Estimates from a network trained on simulations (not simulated directly):

Task: estimate the ML-HSE06 + spin-orbit coupling result for the junction between In0.5Al0.5As0.9375P0.0625 and Zn0.25Cd0.125Mg0.625Se on Zn0.125Cd0.875Se(001) (remark: this method failed a lab check).
Answer: VBO (In0.5Al0.5As0.9375P0.0625 − Zn0.25Cd0.125Mg0.625Se) 1.1 eV

Task: estimate the ML-HSE06 + spin-orbit coupling result for the junction between In0.6875Al0.3125As0.6875Sb0.3125 and AlAs0.1875Sb0.8125 on GaSb(001) (remark: this method failed a lab check).
Answer: VBO (In0.6875Al0.3125As0.6875Sb0.3125 − AlAs0.1875Sb0.8125) 0.0 eV

Task: estimate the ML-HSE06 + spin-orbit coupling result for the junction between Hg0.6875Mg0.3125Se and InP0.4375Sb0.5625 on Al0.4375Ga0.5625As0.625Sb0.375(110) (remark: this method failed a lab check).
Answer: VBO (Hg0.6875Mg0.3125Se − InP0.4375Sb0.5625) -1.0 eV

Q: What does ML-HSE06 + spin-orbit coupling give for the junction between Si0.03125Ge0.96875 and Si0.375Ge0.625 on Si(001) (remark: this method failed a lab check)?
A: The VBO (Si0.03125Ge0.96875 − Si0.375Ge0.625) is 0.4 eV.

Q: What does ML-HSE06 + spin-orbit coupling give for the junction between zinc telluride and In0.375Al0.375Ga0.25As on InP(110) (remark: this method failed a lab check)?
A: The VBO (ZnTe − In0.375Al0.375Ga0.25As) is 0.3 eV.

Q: What does ML-HSE06 + spin-orbit coupling give for the junction between In0.5Ga0.5Sb and GaAs0.4375Sb0.5625 on InAs0.4375P0.5625(001) (remark: this method failed a lab check)?
A: The VBO (In0.5Ga0.5Sb − GaAs0.4375Sb0.5625) is 0.5 eV.

Task: estimate the ML-HSE06 + spin-orbit coupling result for In0.25Al0.75Sb/In0.875Al0.125As on In0.6875Ga0.3125As(001) (remark: this method failed a lab check).
Answer: VBO (In0.25Al0.75Sb − In0.875Al0.125As) 0.6 eV

Q: What does ML-HSE06 + spin-orbit coupling give for GaAs0.5Sb0.5/In0.8125Al0.1875As on In0.375Ga0.625As(001) (remark: this method failed a lab check)?
A: The VBO (GaAs0.5Sb0.5 − In0.8125Al0.1875As) is 0.4 eV.

Task: estimate the ML-HSE06 + spin-orbit coupling result for Al0.625Ga0.375As0.9375P0.0625/InAs0.6875P0.3125 on In0.75Al0.25As(001) (remark: this method failed a lab check).
Answer: VBO (Al0.625Ga0.375As0.9375P0.0625 − InAs0.6875P0.3125) 0.0 eV

Task: estimate the ML-HSE06 + spin-orbit coupling result for CdS0.9375Se0.0625/Ge on Si0.25Ge0.75(110) (remark: this method failed a lab check).
Answer: VBO (CdS0.9375Se0.0625 − Ge) -1.8 eV

Q: What does ML-HSE06 + spin-orbit coupling give for the junction between GaP0.375Sb0.625 and Al0.5625Ga0.4375As0.625Sb0.375 on In0.9375Ga0.0625As(001) (remark: this method failed a lab check)?
A: The VBO (GaP0.375Sb0.625 − Al0.5625Ga0.4375As0.625Sb0.375) is 0.3 eV.

Task: estimate the ML-HSE06 + spin-orbit coupling result for the junction between Si0.75Ge0.125Sn0.125 and Si0.0625Ge0.9375 on GaAs(001) (remark: this method failed a lab check).
Answer: VBO (Si0.75Ge0.125Sn0.125 − Si0.0625Ge0.9375) -0.3 eV

Q: What does ML-HSE06 + spin-orbit coupling give for the junction between gallium antimonide and Zn0.8125Cd0.1875Se0.5625Te0.4375 on InP(001) (remark: this method failed a lab check)?
A: The VBO (GaSb − Zn0.8125Cd0.1875Se0.5625Te0.4375) is 1.2 eV.

Q: What does ML-HSE06 + spin-orbit coupling give for the junction between In0.5Ga0.5As and Cd0.125Mg0.875Se on InP(001) (remark: this method failed a lab check)?
A: The VBO (In0.5Ga0.5As − Cd0.125Mg0.875Se) is 1.6 eV.

Task: estimate the ML-HSE06 + spin-orbit coupling result for the junction between Ge0.96875Sn0.03125 and Si0.625Ge0.375 on GaAs(110) (remark: this method failed a lab check).
Answer: VBO (Ge0.96875Sn0.03125 − Si0.625Ge0.375) 0.5 eV

Task: estimate the ML-HSE06 + spin-orbit coupling result for the junction between Hg0.625Zn0.1875Cd0.1875S0.125Se0.875 and CdS0.875Se0.125 on GaSb(001) (remark: this method failed a lab check).
Answer: VBO (Hg0.625Zn0.1875Cd0.1875S0.125Se0.875 − CdS0.875Se0.125) 0.6 eV

Q: What does ML-HSE06 + spin-orbit coupling give for the junction between Si0.0625Ge0.9375 and Al0.6875Ga0.3125As0.5P0.5 on Si0.03Ge0.97(001) (remark: this method failed a lab check)?
A: The VBO (Si0.0625Ge0.9375 − Al0.6875Ga0.3125As0.5P0.5) is 1.1 eV.

Task: estimate the ML-HSE06 + spin-orbit coupling result for the junction between gallium phosphide and Si0.125Ge0.75Sn0.125 on GaAs0.5625P0.4375(001) (remark: this method failed a lab check).
Answer: VBO (GaP − Si0.125Ge0.75Sn0.125) -1.2 eV

Q: What does ML-HSE06 + spin-orbit coupling give for the junction between Zn0.5625Mg0.4375S0.6875Se0.3125 and Zn0.5625Cd0.3125Mg0.125Se on InP(001) (remark: this method failed a lab check)?
A: The VBO (Zn0.5625Mg0.4375S0.6875Se0.3125 − Zn0.5625Cd0.3125Mg0.125Se) is -0.4 eV.

Task: estimate the ML-HSE06 + spin-orbit coupling result for the junction between In0.9375Ga0.0625As and In0.1875Al0.8125As0.9375Sb0.0625 on In0.235Ga0.765As(001) (remark: this method failed a lab check).
Answer: VBO (In0.9375Ga0.0625As − In0.1875Al0.8125As0.9375Sb0.0625) 0.5 eV

Task: estimate the ML-HSE06 + spin-orbit coupling result for In0.4375Al0.5625As0.25P0.75/In0.3125Al0.125Ga0.5625Sb on Hg0.25Cd0.75S(001) (remark: this method failed a lab check).
Answer: VBO (In0.4375Al0.5625As0.25P0.75 − In0.3125Al0.125Ga0.5625Sb) -1.4 eV

Task: estimate the ML-HSE06 + spin-orbit coupling result for the junction between In0.5Ga0.5As0.5625P0.4375 and Ga0.25Al0.75N0.375P0.625 on In0.1875Ga0.8125As(110) (remark: this method failed a lab check).
Answer: VBO (In0.5Ga0.5As0.5625P0.4375 − Ga0.25Al0.75N0.375P0.625) 0.5 eV

Task: estimate the ML-HSE06 + spin-orbit coupling result for the junction between In0.3125Ga0.6875As0.625P0.375 and GaAs0.125P0.625Sb0.25 on In0.5625Ga0.4375P(001) (remark: this method failed a lab check).
Answer: VBO (In0.3125Ga0.6875As0.625P0.375 − GaAs0.125P0.625Sb0.25) -0.2 eV

Q: What does ML-HSE06 + spin-orbit coupling give for the junction between In0.25Ga0.75P and AlAs0.1875P0.8125 on Al0.5Ga0.5P(001) (remark: this method failed a lab check)?
A: The VBO (In0.25Ga0.75P − AlAs0.1875P0.8125) is 0.5 eV.